Machine-learning estimates, not calculations

Q: What does ML-predicted r2SCAN+rVV10 give for ScAl3C3 (10-10) grown on CdO (100)?
A: The work of separation is 1.64 J/m².

Q: What does ML-predicted r2SCAN+rVV10 give for Ir (110) grown on PbBr2 (001) (remark: this method failed a lab check: work of separation)?
A: The work of separation is 1.28 J/m².

Q: What does ML-predicted r2SCAN+rVV10 give for the NaTaO3 (001)/Ba (110) interface (remark: this method failed a lab check: a work of adhesion's change between two substrates)?
A: The work of separation is 1.22 J/m².

Q: What does ML-predicted r2SCAN+rVV10 give for Au (110) grown on CaIn2P2 (10-10) (remark: this method failed a lab check: work of separation)?
A: The work of separation is 1.26 J/m².

Q: What does ML-predicted r2SCAN+rVV10 give for Dy (10-11) grown on Ta2Se (001)?
A: The work of separation is 1.64 J/m².

Q: What does ML-predicted r2SCAN+rVV10 give for W2C (010) grown on Zr3AlN (010)?
A: The work of separation is 4.64 J/m².

Q: What does ML-predicted r2SCAN+rVV10 give for Fd-3m YNi2(100) on R-3c Ni3C(11-23)?
A: The work of separation is 4.04 J/m².

Q: What does ML-predicted r2SCAN+rVV10 give for Fm-3m Pb(111) on Pmmm KAuO2(001) (remark: this method failed a lab check: work of separation)?
A: The work of separation is 0.26 J/m².

Q: What does ML-predicted r2SCAN+rVV10 give for Cu (110) grown on Ti3Se4 (10-10)?
A: The work of separation is 1.71 J/m².

Task: estimate the ML-predicted r2SCAN+rVV10 result for P6/mmm ThNi2(0001) on P42/mnm RuIn3(101) (remark: this method failed a lab check: work of separation).
Answer: work of separation 3.12 J/m²

Q: What does ML-predicted r2SCAN+rVV10 give for ScB2 (0001) grown on TiRu (111)?
A: The work of separation is 5.31 J/m².

Q: What does ML-predicted r2SCAN+rVV10 give for TaO2 (101) grown on YbPd (110)?
A: The work of separation is 2.11 J/m².

Task: estimate the ML-predicted r2SCAN+rVV10 result for I4/mmm ZrAl3(001) on Cmcm TaB(010).
Answer: work of separation 4.07 J/m²

Q: What does ML-predicted r2SCAN+rVV10 give for ZrNi3 (10-10) grown on Zr (0001)?
A: The work of separation is 4.5 J/m².

Q: What does ML-predicted r2SCAN+rVV10 give for AlInAs2 (001) [zincblende (100)] grown on MgO (100)?
A: The work of separation is 0.65 J/m².

Task: estimate the ML-predicted r2SCAN+rVV10 result for Fm-3m Co2MnSn(111) on P63/mmc Ti2AlC(0001).
Answer: work of separation 4.99 J/m²